Estimates from a network trained on simulations

Fr3NaLa3CO8 (space group Pbam) / ML-r²SCAN / m_e* 1.83 mₑ
H5C4NO2F2 (space group P21/c) / ML-r2SCAN+rVV10 / m_e* 4.5 mₑ